Estimated by a model fitted to DFT

ML-predicted DFT-HSE06 predicts that a pair made of a tungsten substitutional on beryllium and an oxygen vacancy defect (WBe–VO) in wurtzite BeO has a binding energy for E_F at the CBM (energy cost of separating the pair) of 1.17 eV.

surrogate DFT-HSE06 predicts that a pair made of a sulfur substitutional on oxygen and fluorine at an interstitial site (S_O–F_i) in quartz (O2Si) (space group P3221) has a binding energy for S_O^0 + F_i^0 -> (S_O–F_i)^0 (energy cost of separating the pair) of 1.96 eV.

ML-predicted DFT-HSE06 gives Cu on Hf's site next to Sr on Hf's site in HfO2 (space group Pca21) a binding energy for Cu_Hf^0 + Sr_Hf^0 -> (Cu_Hf–Sr_Hf)^0 (energy cost of separating the pair) of 1.51 eV.

estimated DFT-HSE06 gives cobalt hopping between interstitial positions in CdTe (q = +1) a migration barrier of 0.55 eV.

ML-DFT-HSE06 predicts that a pair made of a niobium substitutional on aluminum and chlorine at an interstitial site (Nb_Al–Cl_i) in rhombohedral AlLaO3 (space group R-3c) has a binding energy for Nb_Al^2+ + Cl_i^- -> (Nb_Al–Cl_i)^+ (energy cost of separating the pair) of 0.9 eV.

ML-DFT-r2SCAN predicts that the silicon–vacancy pair moving on the oxygen sublattice in Ga2O3 (space group C2/m) (β-phase, q = 0) has a migration barrier of 2.9 eV.

ML-DFT-HSE06 predicts that the bismuth–vacancy pair moving on the carbon sublattice in CSi (space group P63mc) (4H, q = -2) has a migration barrier of 4.3 eV.

ML-DFT-HSE06 predicts that a pair made of an yttrium substitutional on zinc and fluorine at an interstitial site (Y_Zn–F_i) in OZn (remark: shallow levels aren't counted) has a transition level ε(+/0) measured from the VBM of 0.12 eV.